Estimates, from a fitted model

# ML-estimated melting point T_m [K]; ML-estimated rigidity [gigapascals]; ML-estimated atomic volume [Å³]
Hg2Se3F14 is 460 9 15.62
CuI2 is 650 9 32.1
K2SeI6 is 660 5.7 39.9
RbMo3Te4Br2 is 1200 14 28.7
Na3YS3 is 1400 22 22.9
Pr6Mn23 is 1300 39 17.47
Al2Te3CuO is 1100 18 24.3
Sn4Bi2PS4Br11 is 560 8 30.9
LaScS3 is 1800 38 22.4
Ru8Si9Yb26 is 1200 28 24.2
Dy2YBr9 is 1100 9 34.8
Li3TbCl6 (Fm-3m) is 840 14 21.4
AlRh2 is 1900 79 13.65
GeCl2 (germanium(II) chloride) is 420 9 26.0
KBi is 820 8 39.1
SrAl3 (Pm-3m) is 1300 34 22.7
Rb3LaF6 (Fm-3m) is 1200 13 22.2
KZr2N3 is 2100 73 14.98
MoPdSe4 is 1000 16 22.3
CaBi2F8 is 1000 28 14.02
La4Te0.06Se2.94O4 is 1800 33 21.1
Ca5Ge2N6 is 1700 51 15.10
Li2SeO3 is 900 25 11.80
Rb3Sb2 is 860 6.7 43.9